Estimates, from a fitted model

Each compound, then its ML-estimated ΔH_f [eV/atom]
Yb3Ga2 = -0.51
La4TiBe2SnO12 = -3.33
ZrCd$_{3}$Se$_{2}$Cl$_{6}$ = -1.42
K$_{7}$NbMoAs$_{6}$ = -0.57
Mg$_{2}$H$_{18}$Br$_{4}$O$_{9}$ = -1.23
ScAu3 = -0.63
Ca$_{6}$Al$_{4}$Te$_{3}$N$_{14}$ = -0.94
EuCoO$_{3}$ = -2.42
Ca2PtC2 = -0.45
IrAgY (P$\bar{6}$2m, no. 189) = -0.48
BaBi = -1.05
LaAl$_{13}$ = -0.16
Cr2W = 0.05
LiLaF$_{4}$ = -4.07
Ti$_{0.8}$Ta$_{0.2}$H$_{1.5}$ = -0.45
Zr$_{2}$Co$_{2}$IF$_{15}$ = -2.92